These calculated values have been blurred a little, so none is exact

baddeleyite-type HfO2, Ba_{Hf}–Nb_{Hf} center by approximate HSE06 => binding energy of the complex for (Ba_{Hf}–Nb_{Hf})′′′ formed from Ba_{Hf}′′ + Nb_{Hf}′ (> 0 is attractive) 0.22 eV
alpha-GaN, Al_{Ga}–Be_{Ga} center by approximate HSE06 => binding energy of the complex for (Al_{Ga}–Be_{Ga})′ formed from Al_{Ga}^× + Be_{Ga}′ (> 0 is attractive) -0.18 eV
diamond cubic Si in Fd-3m, Sb on Si's site next to interstitial O by approximate HSE06 => binding energy of the complex for neutral pair from neutral constituents (> 0 is attractive) 0.02 eV
ordered Hf0.5Zr0.5O2 in Pc, monoclinic, Sc_{Hf}–Sr_{Hf} center, modeled as an ordered alloy by approximate HSE06 => binding energy of the complex for (Sc_{Hf}–Sr_{Hf})′ formed from Sc_{Hf}′ + Sr_{Hf}^× (> 0 is attractive) 0.83 eV